Rough figures, taken from calculations and perturbed at random

formula; symmetry; case; theory; remark; migration barrier for 3D percolation [eV]
zincblende GaP; F-43m; interstitial zirconium (Zr_i) diffusion, charge state +1, unpaired electrons: 3; approximate DFT (r2SCAN); "If the spin changes on the way, to 1 unpaired electrons, the barrier in r2SCAN could be as low as 1.49 eV; If the spin changes on the way, to 1 unpaired electrons, the barrier in HSE06 could be as low as 1.59 eV"; 2.22
Rh; Fm-3m; F migration by the interstitial mechanism, fcc; approximate DFT (r2SCAN); -; 1.43
Ge; Fd-3m; Mo migration by the interstitial mechanism, diamond-cubic, charge 0; approximate hybrid DFT (HSE06); "At the highest saddle the closed shell isn't the lowest electronic state; If the spin changes on the way, to 2 unpaired electrons, the barrier in r2SCAN in the smaller cell could be as low as 0.80 eV; If the spin changes on the way, to 4 unpaired electrons, the barrier in r2SCAN could be as low as 0.80 eV; If the spin changes on the way, to 4 unpaired electrons, the barrier in HSE06 could be as low as 0.87 eV"; 1.18